Estimates for ideal, clean interfaces

Compound, Theory, Remark, W_sep [J/m2]
Fm-3m ScB12(110) on Fm-3m GeTe(110), surrogate r2SCAN+rVV10, this method failed a lab check: work of separation, 1.9
cubic PbSe(100) deposited on hexagonal BN(0001), surrogate r2SCAN+rVV10, -, 0.3
cubic perovskite RbGeI3(100) deposited on monoclinic Ga2O3(100), surrogate r2SCAN+rVV10, -, 0.3
6H SiC(0001)B on Pnma CaH2(001), surrogate r2SCAN+rVV10, -, 2
P63/mmc NiAs(10-10) on I4/mcm SrS2(001), surrogate r2SCAN+rVV10, this method failed a lab check: work of separation, 1.1
P63/mmc Zr(10-11) on I4/mcm Ta5Si3(110), surrogate r2SCAN+rVV10, -, 4
Pm-3m MgAu(110) on Cmcm LaRh(010), surrogate r2SCAN+rVV10, -, 1.6
Pnma Ru2Si(001) on Fm-3m Rh(110), surrogate r2SCAN+rVV10, -, 4.5
delafossite PtCoO2(01-12) deposited on hexagonal Ti2InN(10-10), surrogate r2SCAN+rVV10, -, 2.3
zinc-blende BN(110) deposited on cubic MgTe2(110), surrogate r2SCAN+rVV10, -, 0.4
P4/mmm FePt(001) on P21/c Ba2Bi2O5(100), surrogate r2SCAN+rVV10, this method failed a lab check: work of separation, 1.7
cubic Ir3Ge7(110) deposited on monoclinic CoGe(100), surrogate r2SCAN+rVV10, -, 2.5
Zr(0001)/RuO2(101) (rutile structure) interface, surrogate r2SCAN+rVV10, "this method has passed no lab check, and failed one on pairs that react", 6
Y(0001)/MgB-ended MgB2(10−14) (aluminium diboride structure) interface, surrogate r2SCAN+rVV10, "this method has passed no lab check, and failed one on pairs that react", 2.9
orthorhombic YSi(010) deposited on tetragonal Ti2N(210), surrogate r2SCAN+rVV10, -, 2.4
P-6m2 NbN(10-10) on I4/mmm Sm2O2Te(101), surrogate r2SCAN+rVV10, this method failed a lab check: work of separation, 1
tetragonal NbRu(111) deposited on α-Li3N(11-20), surrogate r2SCAN+rVV10, this method failed a lab check: work of separation, 3.1
α-SrTa2O6(101) deposited on B1 LiF(100), surrogate r2SCAN+rVV10, -, 0.6
body-centered cubic V(100) deposited on monoclinic CuNbO3(021), surrogate r2SCAN+rVV10, this method failed a lab check: work of separation, 3
Mo(110)/Y-ended YB2(0001) (aluminium diboride structure) interface, surrogate r2SCAN+rVV10, "this method has passed no lab check, and failed one on pairs that react", 3.2
tetragonal HgCdTe2(100) [zincblende (110)] deposited on antifluorite K2S(110), surrogate r2SCAN+rVV10, -, 0.4
P-62m Pd2Si(11-21) on R-3m NaScO2(0001), surrogate r2SCAN+rVV10, this method failed a lab check: work of separation, 0.8
Pnma Pd3B(001) on R-3m NaHF2(11-20), surrogate r2SCAN+rVV10, this method failed a lab check: work of separation, 0.6
FeSi-type PdGa(100) deposited on cubic LaRu2(100), surrogate r2SCAN+rVV10, -, 2.8
D019 Ti3Al(10-10) deposited on fcc Cu(111), surrogate r2SCAN+rVV10, -, 3.6
Ti(0001) on Mo-ended Mo3Si(110) (A15 structure), surrogate r2SCAN+rVV10, "this method has passed no lab check, and failed one on pairs that react", 5.2
monoclinic HgCdO2(11-1) deposited on cubic SiGe(110), surrogate r2SCAN+rVV10, -, 2.2
I4/mmm In(110) on R-3c LaCuO3(01-12), surrogate r2SCAN+rVV10, -, 3.4
hexagonal Nd(0001) deposited on tetragonal CoSn2(100), surrogate r2SCAN+rVV10, -, 2.5
cubic LaMg(110) deposited on hexagonal BaAg5(0001), surrogate r2SCAN+rVV10, -, 1.9
P4/mmm TiAl(001) on C2/c Cu6Sn5(110), surrogate r2SCAN+rVV10, -, 3.8
Sn(100) on Sn-ended Ti2SnC(0001) (211 MAX structure), surrogate r2SCAN+rVV10, "this method has passed no lab check, and failed one on pairs that react", 1.4